Surrogate-model predictions

ML-estimated r2SCAN+rVV10 predicts that LaGa2(10-12) deposited on Nb(110) has a W_sep of 2.72 J m-2. ML-estimated r2SCAN+rVV10 gives P63/mmc PdTe(10-10) on F-43m SiC(100) (remark: this method failed a lab check: work of separation) a W_sep of 2.96 J m-2. ML-estimated r2SCAN+rVV10 predicts that Fd-3m LaRu2(110) on Fm-3m Li3Sb(110) (remark: this method failed a lab check: work of separation) has a W_sep of 1.9 J m-2. ML-estimated r2SCAN+rVV10 gives LaSb(100) deposited on ZrS(001) a W_sep of 0.62 J m-2. ML-estimated r2SCAN+rVV10 predicts that Nb(110)/LaPO4(001) (monazite type) (remark: this method failed a lab check: a work of adhesion's change between two substrates) has a W_sep of 1.18 J m-2. ML-estimated r2SCAN+rVV10 gives AgMg(110)/TiC(001) (rock salt type) (remark: this method has passed no lab check, and failed one on pairs that react) a W_sep of 1.73 J m-2. ML-estimated r2SCAN+rVV10 predicts that Ti2InN(0001) deposited on K(110) has a W_sep of 0.99 J m-2. ML-estimated r2SCAN+rVV10 predicts that NbSi2(10-10) deposited on Sm(0001) has a W_sep of 3.09 J m-2. ML-estimated r2SCAN+rVV10 gives Nb(110) deposited on Nb5Te4(100) a W_sep of 1.43 J m-2. ML-estimated r2SCAN+rVV10 predicts that MgSe2(110) deposited on YNiSb(110) has a W_sep of 1.89 J m-2. ML-estimated r2SCAN+rVV10 gives NbAu2(10-10) deposited on In4Sn3O12(001) (remark: this method failed a lab check: work of separation) a W_sep of 3.74 J m-2. ML-estimated r2SCAN+rVV10 gives CuAu(101)/TiO2-terminated BaTiO3(001) (cubic perovskite type) (remark: this method failed a lab check: a work of adhesion's change between two substrates) a W_sep of 1.19 J m-2. ML-estimated r2SCAN+rVV10 gives GdNbO4(22-1) deposited on CeO2(111) a W_sep of 1.5 J m-2. ML-estimated r2SCAN+rVV10 gives NbB(010) deposited on Ti9Se2(010) a W_sep of 3.24 J m-2. ML-estimated r2SCAN+rVV10 predicts that MgAu(100) deposited on Zr2Ni(211) has a W_sep of 3.06 J m-2. ML-estimated r2SCAN+rVV10 predicts that tetragonal GeO2(100) deposited on RbO(001) has a W_sep of 0.52 J m-2. ML-estimated r2SCAN+rVV10 predicts that Ge(110) deposited on GdScO3(100) has a W_sep of 1.33 J m-2. ML-estimated r2SCAN+rVV10 predicts that Fm-3m ScB12(110) on Pm-3n Nb3Sn(110) has a W_sep of 5.94 J m-2. ML-estimated r2SCAN+rVV10 gives FeNi(001) deposited on Nb2C(100) a W_sep of 3.59 J m-2. ML-estimated r2SCAN+rVV10 predicts that Cd(0001) on TaN(10−11) (ε-TaN structure) (remark: this method has passed no lab check, and failed one on pairs that react) has a W_sep of 1.6 J m-2. ML-estimated r2SCAN+rVV10 predicts that MoN(10-10) deposited on ZnSe2(100) (remark: this method failed a lab check: work of separation) has a W_sep of 1.91 J m-2. ML-estimated r2SCAN+rVV10 predicts that R-3 CaPtF6(01-12) on Immm CsS(011) has a W_sep of 0.66 J m-2. ML-estimated r2SCAN+rVV10 predicts that Y(0001)/Sr-terminated SrHfO3(010) (orthorhombic perovskite type) (remark: this method failed a lab check: a work of adhesion's change between two substrates) has a W_sep of 1.54 J m-2. ML-estimated r2SCAN+rVV10 gives Pd4S(110) deposited on Hf3Si2(100) a W_sep of 5.46 J m-2. ML-estimated r2SCAN+rVV10 gives P63/mmc Sr(0001) on P63/mmc MnAs(10-11) a W_sep of 1.88 J m-2. ML-estimated r2SCAN+rVV10 gives Ag(110) deposited on TaIrTe4(001) a W_sep of 0.9 J m-2. ML-estimated r2SCAN+rVV10 predicts that Hf2S(0001) deposited on AgAlSe2(101) (remark: this method failed a lab check: work of separation) has a W_sep of 2.55 J m-2. ML-estimated r2SCAN+rVV10 gives CaIn2P2(0001) deposited on K2PtS2(011) a W_sep of 0.65 J m-2. ML-estimated r2SCAN+rVV10 predicts that Ti3InN(110) deposited on PbTe(110) (remark: this method failed a lab check: work of separation) has a W_sep of 1.9 J m-2. ML-estimated r2SCAN+rVV10 predicts that Bi2In4S9(001) deposited on ZnSiAs2(110) has a W_sep of 1.03 J m-2. ML-estimated r2SCAN+rVV10 gives Fm-3m Cu(110) on I4/mmm NbPd3(112) a W_sep of 3.54 J m-2. ML-estimated r2SCAN+rVV10 predicts that TiAl3(101) deposited on Rb2O(100) (remark: this method failed a lab check: work of separation) has a W_sep of 0.54 J m-2.